Machine-learning estimates, not calculations

{"formula": "wurtzite ZnO", "case": "Si substituting for O next to a Li atom at an interstitial site", "xc": "estimated HSE06", "binding energy of the pair in charge state +3 [eV]": -0.36}
{"formula": "zinc-blende ZnS", "sg": "F-43m", "case": "nearest-neighbor pair of Sn replacing a Zn atom and a Mg_Zn substitution", "xc": "ML-HSE06", "equilibrium binding energy at the conduction band's bottom [eV]": 0.11}
{"formula": "4H-SiC", "case": "N_C substitution next to substitutional Sr on the Si sublattice", "xc": "ML-HSE06", "defect-pair binding energy for N_C(+1) + Sr_Si(0) → N_C–Sr_Si(+1) [eV]": 1.4}
{"formula": "silicon", "case": "first-neighbour pair formed by an extra Na atom between lattice sites and Zn at a site normally held by Si", "xc": "estimated HSE06", "binding energy at E_F = the valence band's top [eV]": 0.43}
{"formula": "wurtzite GaN", "sg": "P63mc", "case": "As on Ga's site next to Hf on Ga's site", "xc": "estimated HSE06", "binding energy associated with As_Ga(0) + Hf_Ga(+1) → As_Ga–Hf_Ga(+1) [eV]": 0.45}
{"formula": "bixbyite Sc2O3", "case": "nearest-neighbor pair of a H interstitial and C substituting for O", "xc": "surrogate HSE06", "complex binding energy, C_O(+6) + H_i(+1) → C_O–H_i(+7) [eV]": -1.5}
{"formula": "beta-Ga2O3", "case": "Cu interstitial beside Na replacing a Ga atom", "xc": "ML-HSE06", "neutral binding energy [eV]": 5.76}
{"formula": "monoclinic HfO2", "case": "substitutional beryllium on the hafnium sublattice next to tantalum substituting for hafnium", "xc": "ML-estimated HSE06", "binding energy, neutral complex from neutral partners [eV]": 3.62}
{"formula": "alpha-quartz SiO2", "sg": "P3221", "case": "one C atom in an interstitial position as a nearest neighbour of one P atom in place of a host Si atom", "xc": "surrogate HSE06", "stabilization energy of the pair in P_Si(+1) + C_i(-2) → P_Si–C_i(-1) [eV]": 3.65}
{"formula": "bixbyite In2O3", "case": "complex of P at an In site and a Sn atom occupying an In site", "xc": "ML-predicted HSE06", "binding energy for E_F pinned at the conduction band's bottom [eV]": 0.22}
{"formula": "In0.5Ga0.5As, with In and Ga in alternate (001) planes (the real alloy is mostly random)", "case": "single S atom replacing As and one Mn atom in an interstitial position side by side", "xc": "ML-HSE06", "pair binding energy at total charge +2 [eV]": -0.24}
{"formula": "cuprite Cu2O", "case": "C_i defect in the first coordination shell of the Cd-on-Cu substitution", "xc": "ML-HSE06", "binding energy in the neutral charge state [eV]": 1.33}